a-As0.38Te0.22Se0.28S0.12; ML-r²SCAN (remark: a learned potential made the glass); total dielectric constant (electronic + ionic) 15.0
amorphous Se83Mg17 oxynitride with 19% N; ML-r²SCAN (remark: a learned potential made the glass); total dielectric constant (electronic + ionic) 9.1
amorphous AlCOH (atomic ratio Al:C:O:H = 21:46:5:28, 2.405 g/cm3); ML-r²SCAN (remark: a learned potential made the glass); total dielectric constant (electronic + ionic) 9.9
amorphous Si52B32Hf16 oxide; ML-r²SCAN (remark: a learned potential made the glass); total dielectric constant (electronic + ionic) 5.07
amorphous Si68As32 oxide; ML-r²SCAN (remark: a learned potential made the glass); total dielectric constant (electronic + ionic) 4.65
amorphous Al23Zr9.3Hf4.8O62.8; ML-r²SCAN (remark: a learned potential made the glass); total dielectric constant (electronic + ionic) 13.7
amorphous Zr21.1Al6La5.3Hf2.8O64.8; ML-r²SCAN (remark: a learned potential made the glass); total dielectric constant (electronic + ionic) 21.5
amorphous Al38.2In7.3O27.3N27.3; ML-r²SCAN (remark: a learned potential made the glass); total dielectric constant (electronic + ionic) 10.9
amorphous Ga27.2Zr5.9In3.5Zn2.8O60.6; ML-r²SCAN (remark: a learned potential made the glass); total dielectric constant (electronic + ionic) 13.5
amorphous GeSiSbTe (atomic ratio Ge:Si:Sb:Te = 20:19:15:46); ML-r²SCAN (remark: a learned potential made the glass); total dielectric constant (electronic + ionic) 21.7
amorphous Ga33.5Si5.4O61.1; ML-r²SCAN (remark: a learned potential made the glass); total dielectric constant (electronic + ionic) 10.0
amorphous N oxide; ML-r²SCAN (remark: a learned potential made the glass); total dielectric constant (electronic + ionic) 7.26
amorphous Hf75La25 oxynitride with 41% N; ML-r²SCAN (remark: a learned potential made the glass); total dielectric constant (electronic + ionic) 24.3
amorphous B17.8Ti13.1Hf5.4O63.7; ML-r²SCAN (remark: a learned potential made the glass); total dielectric constant (electronic + ionic) 12.2
amorphous InGeSe (atomic ratio In:Ge:Se = 53:5:42); ML-r²SCAN (remark: a learned potential made the glass); total dielectric constant (electronic + ionic) 25.7
amorphous Si66La34 oxynitride with 55% N; ML-r²SCAN (remark: a learned potential made the glass); total dielectric constant (electronic + ionic) 14.6
amorphous Al14.8Ti11Nb8.6O65.6; ML-r²SCAN (remark: a learned potential made the glass); total dielectric constant (electronic + ionic) 17.8
amorphous Si24.9Ta10.7O40.6N23.9; ML-r²SCAN (remark: a learned potential made the glass); total dielectric constant (electronic + ionic) 9.1
amorphous Zn16.3W10.2Ge8.8O64.7; ML-r²SCAN (remark: a learned potential made the glass); total dielectric constant (electronic + ionic) 10.5
amorphous La29.4Si8.8O61.8; ML-r²SCAN (remark: a learned potential made the glass); total dielectric constant (electronic + ionic) 21.1
amorphous BaSe (atomic ratio Ba:Se = 35:65); ML-r²SCAN (remark: a learned potential made the glass); total dielectric constant (electronic + ionic) 15.8
amorphous B34Sc6O60; ML-r²SCAN (remark: a learned potential made the glass); total dielectric constant (electronic + ionic) 5.21
amorphous Sb31Ge15Se54; ML-r²SCAN (remark: a learned potential made the glass); total dielectric constant (electronic + ionic) 21.8
amorphous Zn23.1In15.7Sn4.8O56.3; ML-r²SCAN (remark: a learned potential made the glass); total dielectric constant (electronic + ionic) 14.7